Machine-learning estimates, not calculations

Task: estimate the ML-estimated HSE06 result for interstitial vanadium diffusion in cuprite Cu2O (q=+2).
Answer: migration barrier 0.72 eV

Task: estimate the ML-predicted r2SCAN result for Br_i diffusion in α-quartz SiO2 (q=+1).
Answer: migration barrier 0.55 eV

Q: What does ML-predicted r2SCAN give for Sb_i diffusion in diamond-cubic C (q=-1)?
A: The migration barrier is 5.8 eV.

Q: What does ML-HSE06 give for Re_i diffusion in corundum Al2O3 (q=+3)?
A: The migration barrier is 4.01 eV.

Task: estimate the ML-predicted r2SCAN result for vacancy-mediated yttrium diffusion on the zinc sublattice in wurtzite ZnO (q=-1).
Answer: migration barrier 1.32 eV

Task: estimate the estimated r2SCAN result for Ge_i diffusion in rhombohedral LaAlO3 (q=+2).
Answer: migration barrier 1.46 eV

Task: estimate the ML-r2SCAN result for vacancy-mediated lutetium diffusion on the platinum sublattice in fcc Pt.
Answer: migration barrier 1.8 eV

Q: What does ML-predicted r2SCAN give for C_i diffusion in bixbyite Sc2O3 (q=0)?
A: The migration barrier is 2.15 eV.

Task: estimate the ML-predicted r2SCAN result for Co_i diffusion in wurtzite AlN (q=+3).
Answer: migration barrier 2.76 eV

Task: estimate the ML-estimated r2SCAN result for vacancy-mediated chromium diffusion on the carbon sublattice in 3C-SiC (q=-1).
Answer: migration barrier 4.47 eV

Task: estimate the ML-r2SCAN result for vacancy-mediated scandium diffusion on the zinc sublattice in zinc-blende ZnTe (q=-1).
Answer: migration barrier 1.35 eV

Task: estimate the ML-HSE06 result for Co migration by the interstitial mechanism in HfO2 (Pca21) (polar orthorhombic, charge +1).
Answer: migration barrier 1.97 eV

Q: What does ML-r2SCAN give for Mo migration by the interstitial mechanism in GaP (F-43m) (zinc-blende, charge +3)?
A: The migration barrier is 1.73 eV.

Task: estimate the ML-predicted r2SCAN result for vacancy-mediated fluorine diffusion on the silicon sublattice in diamond-cubic Si (q=0).
Answer: migration barrier 2.21 eV

Task: estimate the surrogate r2SCAN result for W_i diffusion in bixbyite In2O3 (q=+6).
Answer: migration barrier 1.78 eV

Q: What does ML-estimated HSE06 give for As_i diffusion in rutile SnO2 (q=+1)?
A: The migration barrier is 0.91 eV.

Task: estimate the ML-estimated r2SCAN result for Re migration by the vacancy mechanism in GaN (P63mc) (wurtzite, on Ga's site, paired with a vacancy of Ga, charge -3).
Answer: migration barrier 2.54 eV

Q: What does ML-HSE06 give for Re_i diffusion in zinc-blende GaSb (q=0)?
A: The migration barrier is 0.8 eV.

Task: estimate the surrogate r2SCAN result for vacancy-mediated tungsten diffusion on the iridium sublattice in fcc Ir.
Answer: migration barrier 2.61 eV

Task: estimate the surrogate r2SCAN result for vacancy-mediated lutetium diffusion on the cobalt sublattice in fluorite-type CoSi2.
Answer: migration barrier 2.71 eV

Task: estimate the surrogate r2SCAN result for vacancy-mediated oxygen diffusion on the silver sublattice in fcc Ag.
Answer: migration barrier 0.59 eV

Q: What does ML-r2SCAN give for vacancy-mediated iodine diffusion on the arsenic sublattice in zinc-blende AlAs (q=+1)?
A: The migration barrier is 2.9 eV.

Q: What does estimated HSE06 give for Na_i diffusion in monoclinic ZrO2 (q=+1)?
A: The migration barrier is 2.36 eV.

Q: What does ML-estimated r2SCAN give for Co_i diffusion in zinc-blende BN (q=+1)?
A: The migration barrier is 1.6 eV.

Task: estimate the ML-estimated r2SCAN result for H migration by the interstitial mechanism in MoS2 (P63/mmc) (bulk 2H, charge -1).
Answer: migration barrier 0.67 eV

Q: What does estimated HSE06 give for vacancy-mediated scandium diffusion on the zinc sublattice in zinc-blende ZnSe (q=-1)?
A: The migration barrier is 1.5 eV.

Task: estimate the surrogate r2SCAN result for vacancy-mediated oxygen diffusion on the ruthenium sublattice in hcp Ru.
Answer: migration barrier 1.53 eV

Q: What does ML-r2SCAN give for C_i diffusion in zircon-type ZrSiO4 (q=0)?
A: The migration barrier is 1.66 eV.

Task: estimate the surrogate r2SCAN result for Co migration by the interstitial mechanism in TiO2 (P42/mnm) (rutile, charge +1).
Answer: migration barrier 0.89 eV

Task: estimate the ML-r2SCAN result for Ca_i diffusion in garnet Y3Al5O12 (q=+2).
Answer: migration barrier 0.89 eV

Q: What does ML-predicted r2SCAN give for Al_i diffusion in ordered crystalline InGaZnO4 (q=+1)?
A: The migration barrier is 1.16 eV.

Task: estimate the ML-r2SCAN result for Fe migration by the interstitial mechanism in WSe2 (P63/mmc) (bulk 2H, charge +1).
Answer: migration barrier 0.69 eV